Surrogate-model predictions

[ML-predicted HSE06] monoclinic HfO2 (space group P21/c), Mg on Hf's site next to interstitial Be (remark: shallow levels aren't counted): (-2/0) level relative to the valence band maximum = 5.02 eV
[ML-predicted HSE06] InGaZnO4 (space group P2/m), substitutional niobium impurity at the indium site next to a substitutional niobium impurity at the zinc site, modeled as an ordered alloy (remark: shallow levels aren't counted): (+4/+5) level relative to the valence band maximum = 1.76 eV
[ML-estimated HSE06] monoclinic ZrO2, substitutional lithium impurity at the zirconium site next to potassium at an interstitial site: pairing energy ((Li_Zr-K_i)⁺¹ formed from Li_Zr⁰ + K_i⁺¹, isolated defects minus complex) = 1.05 eV
[ML-HSE06] quartz-type GeO2, substitutional iron impurity at the germanium site next to a substitutional sodium impurity at the germanium site: pairing energy ((Fe_Ge-Na_Ge)⁺² formed from Fe_Ge⁺¹ + Na_Ge⁺¹, isolated defects minus complex) = 0.94 eV